Output of a DFT surrogate (not calculations)

[ML-r²SCAN+U] WSrSi3O9 (space group Cc, #9): estimated smallest valence-to-conduction band separation at the same k-point = 1.96 eV
[ML-r²SCAN+rVV10 shifted to the HSE06 gap] Ga2PbBr8 (space group C2/m, #12): refractive index at 589 nm = 2.00
[ML-r²SCAN+rVV10] Sr6Sn2CoO (space group P21/c): transport spin polarization = 13 %
[ML-r²SCAN] In4Au3RhNa2 (space group P-4m2, #115): ε_2^inter(0.5 eV) = 92
[ML-r²SCAN] MoRbSbO6 (space group Ima2, #46): m_e* along c = 3.5 m0
[ML-r²SCAN] Ru2YAs2 (space group I4/mmm, #139): stiffness coefficient c13 = 92 GPa
[ML-r²SCAN] Sr2Au7Al2 (space group C2/m): product of resistivity and electron mean free path along the most favourable axis = 13.0 ×10⁻¹⁶ Ω m²
[ML-r²SCAN] Pd2GaSr18Ba4 (space group R-3m, #166): imaginary part of the dielectric constant at a wavelength of 633 nm = 6.8